Neural-network predictions for known or invented materials (not simulated directly)

When monoclinic C5H9N5S (space group P2_1/c) is calculated with ML-r²SCAN+rVV10, the predicted band gap is 3.66 eV.
When monoclinic BaTb2O4 (space group C2/m) is calculated with ML-HSE06 hybrid DFT (remark: 4f levels left out), the predicted band gap is 4.67 eV.
We ran ML-RPBE on a (112)-oriented surface of orthorhombic Cu2In3Bi3 (space group Pmmm) and found that its adsorption energy of OH by RPBE is 0.30 eV.
When monoclinic Sr2Ru2Ge2C (space group C2/m) is calculated with ML-r2SCAN meta-GGA, the plasma frequency is 3.10 eV.
When BiInTeO6 (space group P-31c) is calculated with ML-r2SCAN meta-GGA, the static dielectric constant is 26.6.
We ran ML-r²SCAN+rVV10 on amorphous Zn0.31Ta0.3Ti0.23Y0.16O1.76 (remark: a learned potential made the glass) and found that its density is 6.19 g/cm³.
We ran ML-r²SCAN+rVV10 with HSE06 band edges on monolayer ZrS3 on TiN(100) (remark: this method failed a lab check) and found that its electron barrier is 0.15 eV.
When amorphous Si0.47K0.4Na0.13O1.21 is calculated with ML-r²SCAN+rVV10 (remark: a learned potential made the glass), the Young's modulus is 37.3 GPa.
We ran ML-r²SCAN+rVV10 on amorphous Ge0.14Si0.26Se0.45S0.15 (remark: a learned potential made the glass) and found that its density is 3.34 g/cm³.
We ran ML-HSE06 hybrid DFT on monoclinic Ag2Mn3(P2S7)2 (space group P2_1/c) and found that its predicted band gap is 3.03 eV.
When monoclinic Na4TlF7 (space group P2_1) is calculated with ML-r2SCAN meta-GGA, the formation energy is -2.67 eV per atom.
We ran ML-r2SCAN meta-GGA on iodine in gold at 400 K and found that its free energy of segregation to grain boundaries is -0.77 eV.
We ran ML-r²SCAN+rVV10 on a (21-30)-oriented surface of hexagonal Ho3AsSeS (space group P6_3mc) and found that its work function is 3.01 eV.
When the (10-10) surface of Ge3MoN4 (space group P63) is calculated with ML-r2SCAN meta-GGA, the ionization potential is 4.95 eV.
When Sc_La in orthorhombic NaLaGa4S8 (space group Fddd) (in the growth that favours it most) is calculated with ML-r²SCAN with HSE06 band edges (remark: further charges may be stable), the formation energy with Fermi level in mid gap is 0.99 eV.
We ran ML-r²SCAN+rVV10 on the (001) surface of Nb2Se (space group P4/ncc) and found that its work function is 3.99 eV.